Machine-learning estimates.

[ML-r²SCAN] Hf2Sc9Cu in P4/mmm: resistivity times mean free path along best axis = 22.6 ×10⁻¹⁶ Ω m²
[ML-r²SCAN] ZrZn2Ti in P4/mmm: resistivity times mean free path along best axis = 26.1 ×10⁻¹⁶ Ω m²
[ML-r²SCAN] CaLaPr2In4 in R-3m: resistivity times mean free path along best axis = 20.3 ×10⁻¹⁶ Ω m²
[ML-r²SCAN] Y2Ni4GaAs3 in P-4m2: resistivity times mean free path along best axis = 12.7 ×10⁻¹⁶ Ω m²
[ML-r²SCAN] Ag3TiF8 in Cmmm: resistivity times mean free path along best axis = 54.4 ×10⁻¹⁶ Ω m²
[ML-r²SCAN] Hf5Nb3 in Pmmn: resistivity times mean free path along best axis = 9.0 ×10⁻¹⁶ Ω m²
[ML-r²SCAN] Pt5Te7 in C2/m: resistivity times mean free path along best axis = 18.6 ×10⁻¹⁶ Ω m²
[ML-r²SCAN] NiSn3Pt6Au6 in P-3m1: resistivity times mean free path along best axis = 10.9 ×10⁻¹⁶ Ω m²
[ML-r²SCAN] RbCa6In3Ag4Pt14 in I4/mmm: resistivity times mean free path along best axis = 17.3 ×10⁻¹⁶ Ω m²
[ML-r²SCAN] La2RhNi in Amm2: resistivity times mean free path along best axis = 12.4 ×10⁻¹⁶ Ω m²
[ML-r²SCAN] Sc2TiFeSi2 in P-4m2: resistivity times mean free path along best axis = 19.5 ×10⁻¹⁶ Ω m²
[ML-r2SCAN+rVV10] Sr3In2N2 in P21/m: resistivity times mean free path along best axis = 20.6 ×10⁻¹⁶ Ω m²
[ML-r²SCAN] Sc8Ag3Pd7Au14 in Cmcm: resistivity times mean free path along best axis = 16.4 ×10⁻¹⁶ Ω m²
[ML-r2SCAN+rVV10] Sr2MgSiMo3As4 in P2: resistivity times mean free path along best axis = 26.7 ×10⁻¹⁶ Ω m²
[ML-r²SCAN] Sr4Cu3Pt2 in C2/m: resistivity times mean free path along best axis = 20.8 ×10⁻¹⁶ Ω m²
[ML-r²SCAN] GaSnGeRh8 in Pm: resistivity times mean free path along best axis = 10.6 ×10⁻¹⁶ Ω m²